silver (space group #194), dilute solid solution of iron by ML-r2SCAN -> solution energy E_sol (elemental solute reference) 1.2 eV
aluminum (space group #194), dilute solid solution of gold by ML-r2SCAN -> solution energy E_sol (elemental solute reference) -0.4 eV
fcc scandium, dilute solid solution of gallium by ML-r2SCAN -> solution energy E_sol (elemental solute reference) -1.3 eV
Rh (space group Fm-3m), dilute Ni solute by ML-r2SCAN -> solution energy E_sol (elemental solute reference) 0.2 eV